# A fitted model's guesses for possibly hypothetical materials

| formula | space group | system | functional | remark | result |
|---|---|---|---|---|---|
| cubic Y48Al14C7N5(211) | Fm-3m, No. 225 | - | ML-r²SCAN | - | surface energy per unit area 1.4 J m⁻² |
| PtTe2 monolayer in contact with Zr (0001) | - | - | ML-r2SCAN+rVV10 | - | unrelaxed work of separation W_sep 2.2 J m⁻² |
| Sb2Te3 monolayer in contact with Ag (111) | - | - | ML-r2SCAN+rVV10 | - | unrelaxed work of separation W_sep 0.8 J m⁻² |
| CdBe7Ge8N16 | P1 | Be migration by the vacancy mechanism, charge: 2, path: the easiest | ML-r2SCAN on a learned potential's paths | - | migration energy barrier 2.3 eV |
| triclinic Hf3ZnC2Bi | P-1, No. 2 | - | ML-r²SCAN | without LO-TO splitting | maximum zone-center phonon frequency (no LO-TO splitting) 684 cm-1 |
| cubic Li2PmTl | Fm-3m, No. 225 | - | ML-r2SCAN+rVV10 | - | formation energy from the elements -0.4 eV per atom |
| triclinic Zn16Si8O31Te | P1, No. 1 | - | ML-r2SCANh | - | predicted E_g 3.0 eV |
| tetragonal K2ZrSnTe4 | P-421m, No. 113 | - | ML-r2SCAN+rVV10 | - | valence-band hole effective mass 0.5 m₀ |
| triclinic C12H38B4N2O6 | P-1, No. 2 | - | ML-r2SCAN+rVV10 | - | shear modulus 6 GPa |
| monoclinic YSbSe3 | P21/m, No. 11 | substitutional nitrogen on the antimony site (NSb) | ML-HSE06 | further charges may be stable | donor level (+1/0) above E_v 0.0 eV |
| ScGa4N5 | R3m | - | ML-r²SCAN | - | predicted E_g 2.0 eV |
| La4YIr5 | P4/mmm | - | ML-r²SCAN | - | bulk modulus 113 GPa |